Surrogate-model predictions

When the HfMo2(110)/LiC(011) interface is calculated with surrogate r²SCAN+rVV10 (remark: this method failed a lab check: work of separation), the work of interfacial separation is 2.17 J m-2.
We ran surrogate r²SCAN+rVV10 on the orthorhombic perovskite-type YAlO3(100)/Al(001) interface (remark: this method failed a lab check: a work of adhesion's change between two substrates) and found that its work of separation (WoS) is 1.36 J m-2.
When the Ti3InN(111)/PdCu3(111) interface is calculated with surrogate r²SCAN+rVV10, the work of interfacial separation is 3.61 J m-2.
When the Mo(100)/NbP(001) interface is calculated with surrogate r²SCAN+rVV10, the work of interfacial separation is 4.33 J m-2.
When P-3m1 Zr5Te6(10-10) on R-3 CrI3(0001) is calculated with surrogate r²SCAN+rVV10 (remark: this method failed a lab check: work of separation), the work of interfacial separation is 0.29 J m-2.
When the ZnCl2(110)/YCuS2(100) interface is calculated with surrogate r²SCAN+rVV10, the work of interfacial separation is 0.68 J m-2.
When the C-terminated tungsten carbide-type WC(0001)/Cu3Au(111) interface is calculated with surrogate r²SCAN+rVV10 (remark: this method has passed no lab check, and failed one on pairs that react), the work of separation (WoS) is 3.79 J m-2.
When the MoSi2(110)/HfTe2(0001) interface is calculated with surrogate r²SCAN+rVV10, the work of interfacial separation is 0.83 J m-2.